At the ML-r2SCAN level, the RuSe2 (110) surface in Pnnm shows a valence band maximum below the vacuum level of 4.99 eV. According to ML-r2SCAN, the CdP4O11 (010) surface in Cmcm has a valence band maximum below the vacuum level of 8.96 eV. At the ML-r2SCAN level, the (001) surface of KBC2O6 in C2 shows a valence band maximum below the vacuum level of 5.83 eV. At the ML-r2SCAN level, the C13H12N4O7 (010) surface in P-1 shows a valence band maximum below the vacuum level of 5.89 eV. According to ML-r2SCAN+rVV10, the In2TeS5 (101) surface in Pmmn has a valence band maximum below the vacuum level of 5.92 eV. According to ML-r2SCAN, the (110) surface of As2Se5 in Pbam has a valence band maximum below the vacuum level of 5.52 eV. According to ML-r2SCAN, the Ge2TeS3 (110) surface in I-4 has a valence band maximum below the vacuum level of 5.90 eV. According to ML-r2SCAN+rVV10, the Cu3Zn(OH)6Cl2 (10-14) surface in R-3m has a valence band maximum below the vacuum level of 5.90 eV. According to ML-r2SCAN+U, the CuZn9O10 (120) surface in P-1 has a valence band maximum below the vacuum level of 5.55 eV. At the ML-r2SCAN level, the (110) surface of PbS in Fm-3m shows a valence band maximum below the vacuum level of 4.63 eV. At the ML-r2SCAN+rVV10 level, the (011) surface of RbAu(OH)4 in I222 shows a valence band maximum below the vacuum level of 5.30 eV. According to ML-LDA, the Ba5Nb4O15 (10-11) surface in P-3m1 has a valence band maximum below the vacuum level of 5.30 eV. At the ML-r2SCAN+rVV10 level, the Sr3Si3Ag4Au2S12 (011) surface in P-1 shows a valence band maximum below the vacuum level of 5.42 eV. According to ML-r2SCAN+rVV10, the LiGe10MoTe8Se4 (11-20) surface in P3m1 has a valence band maximum below the vacuum level of 4.76 eV. At the ML-r2SCAN+rVV10 level, the CaCdP2S6 (30-1) surface in C2 shows a valence band maximum below the vacuum level of 6.21 eV. According to ML-r2SCAN, the C9H9N3O2 (110) surface in P-1 has a valence band maximum below the vacuum level of 5.58 eV.